Q: What does ML-r2SCAN, quasi-harmonic to first order give for MnVO4 (space group Cm)?
A: The mean linear thermal expansion at 300 K by r2SCAN is 6 10⁻⁶/K.

Q: What does ML-DFT-r2SCAN give for tungsten in tantalum at 450 K?
A: The free energy of segregation to grain boundaries is -0.2 eV.